Approximate values from a learned model for real and hypothetical materials

ML-r²SCAN+rVV10 run on C30H34I8As8 in P-1 finished: CBM effective mass = 2.32 mₑ
ML-r2SCAN meta-GGA run on CaY2F8 in Cm finished: CBM effective mass = 0.98 mₑ
ML-r²SCAN+rVV10 run on CsLiPuCl6 in P-31c finished: CBM effective mass = 40 mₑ
ML-r²SCAN+rVV10 run on Mg4Zn2Cr2CoO10 in P21/m finished: CBM effective mass = 4.5 mₑ
ML-r2SCAN meta-GGA run on CaInMo2O8 in I-4 finished: CBM effective mass = 4.0 mₑ
ML-r2SCAN meta-GGA run on KRb6Ca3NF16 in P-1 finished: CBM effective mass = 24.8 mₑ
ML-r²SCAN+rVV10 run on Rb4Zn3F10 in I4/mmm finished: CBM effective mass = 0.52 mₑ
ML-r2SCAN meta-GGA run on CaAg2GeSe4 in I-42m finished: CBM effective mass = 0.187 mₑ
ML-r²SCAN+U run on Ni4Ta2O9 in Cc finished: CBM effective mass = 7.7 mₑ
ML-r2SCAN meta-GGA run on Na2Zn3Ti3O10 in C2/c finished: CBM effective mass = 2.11 mₑ
ML-r2SCAN meta-GGA run on Ac12OsRuO24 in Cc finished: CBM effective mass = 14.9 mₑ
ML-r2SCAN meta-GGA run on Na3Ce2NpN6 in C2/m finished: CBM effective mass = 26.4 mₑ
ML-r²SCAN+U run on ZnPMoO6 in Pc finished: CBM effective mass = 6.4 mₑ
ML-r²SCAN+rVV10 run on FrLiCdSe2 in I-4m2 finished: CBM effective mass = 0.211 mₑ
ML-r2SCAN meta-GGA run on La3LiSnS7 in P63 finished: CBM effective mass = 1.59 mₑ
ML-r2SCAN meta-GGA run on RbSbN2O8 in Pnma finished: CBM effective mass = 1.48 mₑ
ML-r2SCAN meta-GGA run on YMgBO5 in C2/c finished: CBM effective mass = 1.72 mₑ
ML-r2SCAN meta-GGA run on ErBi2O4I in P4/mmm finished: CBM effective mass = 0.242 mₑ
ML-r²SCAN+rVV10 run on Rb2GdThO3N in Pm finished: CBM effective mass = 0.59 mₑ
ML-r²SCAN+rVV10 run on Ba5Nb3O12F in P6_3/m finished: CBM effective mass = 2.9 mₑ
ML-r2SCAN meta-GGA run on Tl2SrO2 in P6_3/mmc finished: CBM effective mass = 0.34 mₑ
ML-r²SCAN+U run on Ac2ScOsO8 in P-1 finished: CBM effective mass = 3.8 mₑ
ML-r2SCAN meta-GGA run on Mg2SnO4 in P-3m1 finished: CBM effective mass = 0.36 mₑ
ML-r²SCAN+rVV10 run on Se14H12Cl2P2O in P-1 finished: CBM effective mass = 1.80 mₑ
ML-r2SCAN meta-GGA run on Ba5Ru2O9Cl2 in P63/mmc finished: CBM effective mass = 5.2 mₑ
ML-HSE06 with spin-orbit coupling where it matters, over all directions run on In2SiS5 in P6_3/mmc finished: CBM effective mass = 0.31 mₑ
ML-r2SCAN meta-GGA run on K2YScS4O16 in P21 finished: CBM effective mass = 17.1 mₑ
ML-r2SCAN meta-GGA run on K2Be2SnF8 in R-3m finished: CBM effective mass = 1.48 mₑ
ML-HSE06 with spin-orbit coupling where it matters run on HfSnO4 in Cmmm finished: CBM effective mass = 0.36 mₑ
ML-r²SCAN+rVV10 run on C11H9ClS4 in P2_1 finished: CBM effective mass = 5.7 mₑ
ML-r2SCAN meta-GGA run on RbH2PO3Se in Cm finished: CBM effective mass = 0.45 mₑ
ML-r2SCAN meta-GGA run on Mg2GeHfAs4 in I-4 finished: CBM effective mass = 0.63 mₑ